These calculated values have been blurred a little, so none is exact

formula	space group	case	theory	remark	result
wurtzite GaN	-	nearest-neighbour configuration of one H atom in an interstitial position and C at a site normally held by N	approximate HSE06	-	binding energy for E_F pinned at mid-gap 1.26 eV
α-Al2O3	R-3c	one Si atom in place of a host Al atom as a nearest neighbour of substitutional Ge on the Al site	approximate HSE06	some electrons of Ge_Al(-3) may be the host's own; some electrons of Si_Al(-3) may be the host's own	binding energy evaluated at the conduction band's bottom 0.1 eV
monoclinic HfO2	-	N interstitial paired with one F atom in place of a host O atom at nearest-neighbour distance	approximate HSE06	F_O–N_i(-2) can rearrange into a lower defect; F_O–N_i can rearrange into a lower defect; at or just beyond a band edge in HSE06	transition level above valence band (-2/-4) 5.73 eV
α-quartz SiO2	-	S interstitial [0]	approximate r2SCAN	-	migration barrier (along [0 0 1]) 1.28 eV
4H-SiC	-	phosphorus replacing a silicon atom paired with interstitial oxygen	approximate HSE06	at or just beyond a band edge in HSE06	+2/+1 charge-state transition energy above the VBM 0.11 eV
zinc-blende ZnS	-	sodium on the zinc site next to the zinc vacancy	approximate HSE06	the host may rearrange around Na_Zn–v_Zn(0); Na_Zn–v_Zn can rearrange into a lower defect	0/-1 level, VBM-referenced 0.22 eV
m-ZrO2	-	empty O lattice site as a nearest neighbour of the H_i defect	approximate HSE06	the atom fills the vacancy	stabilization energy of the pair in v_O(0) + H_i(+1) → v_O–H_i(+1) 3.07 eV
SnO	P4/nmm	migration of interstitial Zn, tetragonal, charge 0	approximate HSE06	-	kinetic barrier to long-range diffusion (within the (0 0 1) plane) 0.39 eV
rutile GeO2	-	+1 state of the interstitial N atom	approximate HSE06	-	migration enthalpy (in all three dimensions) 1.17 eV
diamond	-	Be-on-C substitution in the first coordination shell of the Ge-on-C substitution	approximate HSE06	-	complex binding energy for total charge 0 3.54 eV